Al₃Te₅ (No. 14), (100)-oriented surface
functional: ML-r2SCAN
surface energy: 0.1 J/m2

TaAg2 (P6/mmm), (11-21) surface
functional: ML-r2SCAN
surface energy: 1.8 J/m2

AsS3 (P1), (012) surface
functional: ML-r2SCAN+rVV10
surface energy: 0.2 J/m2

Sn₃GeTe₄ (No. 160), (101̄4)-oriented surface
functional: ML-r2SCAN+rVV10
surface energy: 0.4 J/m2

C₁₆H₁₆S₂ (No. 14), (011)-oriented surface
functional: ML-r2SCAN+rVV10
surface energy: 0.1 J/m2

Rb2Mn2Te3 (Fdd2), (111) surface
functional: ML-r2SCAN
surface energy: 0.2 J/m2

ZrSi₂S₆ (No. 162), (0001)-oriented surface
functional: ML-r2SCAN
surface energy: 0.0 J/m2

Th₄V₂O (No. 12), (201)-oriented surface
functional: ML-r2SCAN
surface energy: 1.2 J/m2

TlGaO₂ (No. 122), (110)-oriented surface
functional: ML-r2SCAN
surface energy: 0.7 J/m2

KZn₄(PO₄)₃ (No. 56), (010)-oriented surface
functional: ML-r2SCAN
surface energy: 0.6 J/m2

Ca₅Zn₁₂BSb₁₂ (No. 162), (112̄1)-oriented surface
functional: ML-r2SCAN
surface energy: 0.4 J/m2

La3ONTe2 (C2/m), (20-1) surface
functional: ML-r2SCAN
surface energy: 0.4 J/m2

Na₂CaPbBr₆ (No. 146), (0001)-oriented surface
functional: ML-r2SCAN+rVV10
surface energy: 0.2 J/m2

NiPdCu₂ (No. 123), (001)-oriented surface
functional: ML-r2SCAN
surface energy: 1.8 J/m2

Zr₅MnSb₂ (No. 140), (110)-oriented surface
functional: ML-r2SCAN
surface energy: 1.3 J/m2

V10Ge7 (P-31m), (10-11) surface
functional: ML-PBEsol
surface energy: 2.1 J/m2

Rb₂KZn₂F₇ (No. 139), (112)-oriented surface
functional: ML-r2SCAN+D4
surface energy: 0.5 J/m2

Zr₂C (No. 62), (110)-oriented surface
functional: ML-r2SCAN
surface energy: 2.0 J/m2

FeNiAs (No. 129), (103)-oriented surface
functional: ML-r2SCAN
surface energy: 1.0 J/m2

Sn3Ga4 (Cm), (001) surface
functional: ML-r2SCAN
surface energy: 0.6 J/m2

BaVAsO₆ (No. 149), (112̄0)-oriented surface
functional: ML-r2SCAN
surface energy: 0.6 J/m2

Ta3ZnC2S2 (R-3m), (0001) surface
functional: ML-r2SCAN
surface energy: 0.4 J/m2

MnRhO₄ (No. 113), (100)-oriented surface
functional: ML-r2SCAN
surface energy: 1.4 J/m2

Cu₉Pd₃S₂ (No. 44), (010)-oriented surface
functional: ML-r2SCAN+rVV10
surface energy: 1.0 J/m2

Sc₂InGe₄O₁₀ (No. 12), (111)-oriented surface
functional: ML-r2SCAN
surface energy: 0.7 J/m2

SrZnF₂ (No. 139), (001)-oriented surface
functional: ML-r2SCAN+rVV10
surface energy: 0.5 J/m2

Ni₃W₂O₈(SeO₃) (No. 2), (001)-oriented surface
functional: ML-r2SCAN+U
surface energy: 0.6 J/m2

SrCoIn₅ (No. 123), (114)-oriented surface
functional: ML-r2SCAN
surface energy: 0.7 J/m2

Sr₆V₃Mo₂O₁₈ (No. 113), (101)-oriented surface
functional: ML-r2SCAN
surface energy: 1.0 J/m2

Fe4Pd3Pt2 (C2/m), (10-2) surface
functional: ML-r2SCAN
surface energy: 1.8 J/m2

BaLa₂CaO₅ (No. 71), (011)-oriented surface
functional: ML-r2SCAN
surface energy: 0.8 J/m2

Nb₅Pt₃ (No. 193), (112̄0)-oriented surface
functional: ML-r2SCAN
surface energy: 2.4 J/m2